About these data: all values are estimated by a machine-learned model of the named method and are neither calculated nor measured. Some random noise has been added.

The association energy (energy released on pairing, with all species neutral) for the first-neighbour pair formed by the F-on-Si substitution and substitutional N on the Ge site in SiGe, according to surrogate HSE06, is 2.6 eV.
For a defect pair in Ge (Fd-3m) with substitutional Sn on the Ge site next to an extra Cu atom between lattice sites (remark: all defects neutral), the defect-pair binding energy at the surrogate HSE06 level of theory is 0.0 eV.
For a vacant site bordered by two B in substitutional positions in germanium after capturing the Mo interstitial, the surrogate HSE06 interstitial binding energy (relative to the existing neutral cluster and a distant neutral interstitial, positive if bound) is 4.5 eV.
Surrogate HSE06 | a single Au interstitial held at a vacant site bordered by three Zn in substitutional positions in Si | trapping energy (energy released when the neutral cluster binds one more neutral interstitial) | 4.4 eV
Method: surrogate HSE06; property: neutral-state binding energy; structure: SiGe (F-43m) containing interstitial Al and substitutional S on the Ge site as nearest neighbours; value: 2.3 eV.
Next is the Al4V cluster in Ge (Fd-3m) after capturing the Nb_i defect, where surrogate HSE06 puts the interstitial detachment energy (cost of moving the added interstitial far from the cluster, all species neutral) at about 2.2 eV.
